Estimated by a model fitted to DFT

At the surrogate r2SCAN+rVV10 level, Ca(111) on TiSi2(111) (C54 structure) (remark: this method has passed no lab check, and failed one on pairs that react) shows a work of separation of 1.96 J/m².
According to surrogate r2SCAN+rVV10, tetragonal NbTe4(110) grown on AlB2-type YbSi2(10-11) has a work of separation of 0.68 J/m².
According to surrogate r2SCAN+rVV10, TiO2(100) (P42/mnm) grown on orthorhombic TlF(001) has a work of separation of 0.3 J/m².
According to surrogate r2SCAN+rVV10, tetragonal Ga2AsP(100) [zincblende (110)] grown on sulvanite-type Cu3VSe4(110) has a work of separation of 0.92 J/m².
At the surrogate r2SCAN+rVV10 level, P42/mnm RuO2(100) on Immm Rb2PtS2(011) (remark: this method failed a lab check: work of separation) shows a work of separation of 0.66 J/m².
According to surrogate r2SCAN+rVV10, A15 Nb3Au(100) grown on monoclinic ZrTe3(001) has a work of separation of 2.22 J/m².
At the surrogate r2SCAN+rVV10 level, Pm-3m VIr3(100) on Cmcm ZrSi2(001) shows a work of separation of 4.82 J/m².
At the surrogate r2SCAN+rVV10 level, hexagonal NbN(10-10) grown on B2 SmRh(111) shows a work of separation of 2.6 J/m².
At the surrogate r2SCAN+rVV10 level, face-centered cubic Pt(111) grown on tetragonal Y2BiO2(101) shows a work of separation of 2.18 J/m².
At the surrogate r2SCAN+rVV10 level, cubic YPd3(111) grown on orthorhombic PtGe2(010) shows a work of separation of 2.6 J/m².
At the surrogate r2SCAN+rVV10 level, C49 ZrSi2(010) grown on tetragonal YB4(001) shows a work of separation of 4.63 J/m².
At the surrogate r2SCAN+rVV10 level, R-3m B6O(10-11) on Cmcm SnSe(010) shows a work of separation of 1.67 J/m².
At the surrogate r2SCAN+rVV10 level, rhombohedral Bi2Te3(0001) grown on rhombohedral InF3(01-12) shows a work of separation of 0.27 J/m².
According to surrogate r2SCAN+rVV10, R-3m Sr2NBr(10-14) on P-3m1 CaMg2As2(10-11) has a work of separation of 0.93 J/m².
According to surrogate r2SCAN+rVV10, face-centered cubic Pb(111) grown on orthorhombic Ti3B4(001) has a work of separation of 2.12 J/m².
According to surrogate r2SCAN+rVV10, rhombohedral RbSmO2(10-14) grown on rhombohedral CaCN2(01-12) has a work of separation of 0.77 J/m².
At the surrogate r2SCAN+rVV10 level, cubic Fe(110) grown on trigonal BaMg2P2(10-11) (remark: this method failed a lab check: work of separation) shows a work of separation of 1.57 J/m².
According to surrogate r2SCAN+rVV10, orthorhombic BaAg2(011) grown on rhombohedral NaScO2(0001) (remark: this method failed a lab check: work of separation) has a work of separation of 1.01 J/m².
According to surrogate r2SCAN+rVV10, P63/mmc Co(0001) on Fm-3m CaS(100) (remark: this method failed a lab check: work of separation) has a work of separation of 0.99 J/m².
At the surrogate r2SCAN+rVV10 level, tetragonal V3B2(110) grown on bct In(101) shows a work of separation of 3.01 J/m².
According to surrogate r2SCAN+rVV10, cubic LaH2(111) grown on hexagonal SrIn2P2(0001) (remark: this method failed a lab check: work of separation) has a work of separation of 2.4 J/m².
According to surrogate r2SCAN+rVV10, monoclinic ZnV2O6(001) grown on orthorhombic KO(111) has a work of separation of 0.33 J/m².
According to surrogate r2SCAN+rVV10, monoclinic NbAs2(001) grown on orthorhombic GeS(100) (remark: this method failed a lab check: work of separation) has a work of separation of 1.75 J/m².
According to surrogate r2SCAN+rVV10, P6422 TaSi2(10-10) on I4/mcm Mo5Si3(100) has a work of separation of 4.56 J/m².